{"formula": "trigonal Y3O2Ga4Ge2", "sg": "P-3m1, trigonal", "case": "(0001) facet", "xc": "ML-RPBE", "DFT-RPBE adsorption energy E_ads of O [eV]": -0.3}
{"formula": "ScHfCr3As5", "sg": "R3m", "xc": "ML-r²SCAN", "ω_p [eV]": 2.2}
{"formula": "a-Al–Sr–O–N (33.1 at.% Al, 12.9 at.% Sr, 37.3 at.% O and 16.8 at.% N)", "xc": "ML-r²SCAN+rVV10", "remark": "a learned potential made the glass", "energy of formation from the elements [eV atom⁻¹]": -2.6}
{"formula": "Nb3Ga/BeTe(001)", "xc": "ML-r²SCAN", "areal energy density of the interface [J m⁻²]": 0.8}